Formula	Functional	Grain-boundary segregation free energy ΔG_seg [eV]
K in Mo at 550 K	ML-r²SCAN	-2.29
Ta in the Ni matrix (T = 800 K)	ML-r²SCAN	-0.50
Mo in the Ru matrix (T = 550 K)	ML-r²SCAN	-0.16
Au in Cu at 800 K	ML-r²SCAN	-0.32
Br in Pd at 900 K	ML-r²SCAN	-0.71
H in the Mo matrix (T = 450 K)	ML-r²SCAN	-0.91
Hf in Ni at 450 K	ML-r²SCAN	-0.91
Ta in the W matrix (T = 800 K)	ML-r²SCAN	-0.20
Bi in Rh at 550 K	ML-r²SCAN	-0.94
Hf in the Co matrix (T = 600 K)	ML-r²SCAN	-0.77
H in Ta at 600 K	ML-r²SCAN	-0.61
Zn in the Rh matrix (T = 900 K)	ML-r²SCAN	-0.24